Approximate values from a learned model for real and hypothetical materials (not first-principles results).

Compound, Space group, System, Method, Remark, Result
Nb3Si2(110)/cubic C(110) interface, -, -, ML-r²SCAN+rVV10 with HSE06 band edges, this method failed a lab check, electron barrier 4.38 eV
1L-SnSe/Co(10-10), -, -, ML-r²SCAN+rVV10 with HSE06 band edges, this method failed a lab check, electron barrier 0.52 eV
amorphous SiO2/HfO2 gate stack with 75% Nb–25% Ho oxide dipole layer, -, -, ML-DFT (r2SCAN), a learned potential made the glass; this method failed a lab check; the HfO2 is largely crystalline, threshold shift -0.146 V
melt-quenched amorphous SnO2-ZnO-SiO2-HfO2 (molar ratio 73:18:5:4), -, -, ML-r²SCAN+rVV10, a learned potential made the glass, density 6.38 g/cm³
Ni6SiB(110) surface, F-43m, -, ML-DFT (r2SCAN), -, adsorption energy of NH2 by r2SCAN -0.80 eV
Nb2Te3, P6_3/mmc, "neutral vacant Nb site, at the Nb-rich extreme", ML-DFT (r2SCAN), -, formation energy 1.74 eV
La2Zr2O7, C2/m, F-for-O substitution, ML-hybrid DFT (HSE06), further charges may be stable, transition level above valence band (+1/0) 5.07 eV
PbMn on amorphous Al2O3, -, -, ML-DFT (r2SCAN), a learned potential made the glass; this method failed a lab check, effective work function 4.27 eV
SrZn10Al2, P4_2/mnm, -, ML-DFT (r2SCAN), -, bulk modulus 77 GPa
1L-α-In2Se3 (octahedral In down)/W(111), -, -, ML-r²SCAN+rVV10, -, unrelaxed work of separation 4.30 J/m²
NH4Br, P4/nmm, (001) surface, ML-r²SCAN+rVV10, -, surface energy 0.25 J/m2
LaScCu2, P4/mmm, -, ML-DFT (r2SCAN), -, shear modulus 28.2 GPa
Ta4Cr3Ir8O35, Immm, -, ML-DFT (r2SCAN), -, bulk modulus 231 GPa
Sr3As2O8, Cmce, -, ML-DFT (r2SCAN), without LO-TO splitting, highest zone-center phonon frequency 885 cm-1
Ta4SiB(100) surface, P4/mcc, -, ML-DFT (r2SCAN), -, surface energy 3.12 J/m2
ZnCdTe2, Pmc21, (110) surface, ML-DFT (r2SCAN), -, ionization energy 5.52 eV